Estimated by a model fitted to DFT

ML-predicted HSE06 hybrid DFT predicts that Hf_{Al}-Nb_{Al} in sapphire (Al2O3) has a binding energy of the complex for neutral defects (positive if bound) of 1.43 eV.

ML-HSE06 hybrid DFT gives Mo diffusing interstitially in 4H-CSi (q=+2) a migration barrier of 3.31 eV.

estimated HSE06 hybrid DFT gives vanadium migration by the interstitial mechanism in GeO2 (space group P3121) (α-quartz, charge 0) a migration barrier of 0.54 eV.

surrogate HSE06 hybrid DFT gives Bi on Si's site next to interstitial Cr in diamond cubic Si (space group Fd-3m) a binding energy of the complex for Bi_{Si}^{0} + Cr_{i}^{+1} → (Bi_{Si}–Cr_{i})^{+1} (positive if bound) of 0.26 eV.

ML-HSE06 hybrid DFT predicts that a vacancy of O next to interstitial vanadium (V, which isn't a vacancy) in monoclinic HfO2 (space group P21/c) (remark: shallow levels aren't counted) has a charge-state transition level (+5/+4) referenced to the VBM of 1.99 eV.

ML-HSE06 hybrid DFT gives S_{O}-V_{O} in monoclinic O2Zr (space group P2_1/c, monoclinic) a binding energy of the complex for Fermi energy at mid-gap (positive if bound) of 1.05 eV.

ML-estimated HSE06 hybrid DFT predicts that Ru migration by the interstitial mechanism in ZnS (space group F-43m) (zinc-blende, charge 0) has a migration barrier of 1.05 eV.

surrogate HSE06 hybrid DFT predicts that Cr diffusing interstitially in diamond-cubic C (q=0) has a migration barrier of 2.57 eV.

surrogate HSE06 hybrid DFT predicts that Y_{Al}-C_{i} in AlN (remark: shallow levels aren't counted) has a charge-state transition level (+1/0) referenced to the VBM of 2.37 eV.

surrogate HSE06 hybrid DFT gives Mg_{Hf}-Na_{Zr} in ordered Hf0.5Zr0.5O2 (space group Pc, monoclinic) (an ordered alloy) a binding energy of the complex for Mg_{Hf}^{-2} + Na_{Zr}^{-3} → (Mg_{Hf}–Na_{Zr})^{-5} (positive if bound) of -0.79 eV.

surrogate HSE06 hybrid DFT gives Si_{Zn}-Mn_{i} in SeZn a binding energy of the complex for Si_{Zn}^{+2} + Mn_{i}^{+1} → (Si_{Zn}–Mn_{i})^{+3} (positive if bound) of -0.55 eV.

ML-predicted HSE06 hybrid DFT gives a substitutional Bi dopant neighboring a vanadium interstitial in Ge a binding energy of the complex for neutral defects (positive if bound) of 0.39 eV.

ML-estimated HSE06 hybrid DFT predicts that C_{O}-Ti_{Sn} in tetragonal rutile O2Sn has a binding energy of the complex for neutral defects (positive if bound) of 0.48 eV.

estimated HSE06 hybrid DFT gives S diffusing interstitially in AlAs (q=-2) a migration barrier of 1.17 eV.

ML-estimated r2SCAN meta-GGA gives migration of the As_{O}–V_{O} pair in α-quartz O2Si (q=+1) a migration barrier of 3.99 eV.

ML-HSE06 hybrid DFT predicts that N_{O}-P_{O} in cuprite (Cu2O) (remark: shallow levels aren't counted) has a charge-state transition level (0/-1) referenced to the VBM of 1.21 eV.

surrogate HSE06 hybrid DFT gives As_{La}-P_{Al} in rhombohedral perovskite AlLaO3 a binding energy of the complex for Fermi energy at the conduction band edge (positive if bound) of 1 eV.

estimated HSE06 hybrid DFT predicts that C_{P}-Ga_{P} in InP has a binding energy of the complex for C_{P}^{-1} + Ga_{P}^{0} → (C_{P}–Ga_{P})^{-1} (positive if bound) of 0.36 eV.

surrogate HSE06 hybrid DFT gives Sn on Y's site next to interstitial H in cubic Y2O3 (space group Ia-3) a binding energy of the complex for neutral defects (positive if bound) of 3.56 eV.

ML-estimated HSE06 hybrid DFT gives Ge_{In}-Sr_{In} in bixbyite In2O3 a binding energy of the complex for Ge_{In}^{+1} + Sr_{In}^{-1} → (Ge_{In}–Sr_{In})^{0} (positive if bound) of 0.62 eV.

surrogate HSE06 hybrid DFT predicts that Mo_{Ga}-Si_{Ga} in AsGa has a binding energy of the complex for Mo_{Ga}^{0} + Si_{Ga}^{+1} → (Mo_{Ga}–Si_{Ga})^{+1} (positive if bound) of 0.06 eV.

ML-estimated HSE06 hybrid DFT predicts that Al_{Si}-Na_{Si} in beta-N4Si3 has a binding energy of the complex for neutral defects (positive if bound) of 0.88 eV.

surrogate r2SCAN meta-GGA predicts that Re migration by the vacancy mechanism in La2O3 (space group P-3m1) (hexagonal, on La's site, paired with a vacancy of La, charge -4) has a migration barrier of 1.94 eV.

estimated HSE06 hybrid DFT gives Se on O's site next to Sn on Sc's site in cubic Sc2O3 (space group Ia-3) a binding energy of the complex for neutral defects (positive if bound) of 0.5 eV.

estimated HSE06 hybrid DFT predicts that Ta_{Ga}-Ni_{i} in GaN has a binding energy of the complex for Ta_{Ga}^{0} + Ni_{i}^{0} → (Ta_{Ga}–Ni_{i})^{0} (positive if bound) of 0.56 eV.